Estimates, from a fitted model

# ML-estimated static permittivity; ML-estimated electronic permittivity; ML-estimated formation energy [eV/atom]
Ca2TaAlO6 | 20 3.9 -3.44
Na2InH2Cl5O | 6.2 2.6 -1.52
Cd0.17Cu0.83O | 11 6.9 -0.82
Rb2H2PtC4N4O | 5.2 2.7 -0.33
RuCO3 | 7.3 5.6 -1.15
Fe2Ge3O9 | 10 3.7 -1.84
Li2SrP4O12 | 6.8 2.5 -2.72
Sr5Ta0.88Nb3.12O15 | 41 4.3 -3.24